Machine-learning estimates, not calculations

formula, method, remark, work of separation [J/m²]
CuPd(110)/N-terminated antiperovskite-structured Ti3AlN(111), surrogate r2SCAN+rVV10, "this method has passed no lab check, and failed one on pairs that react", 3.13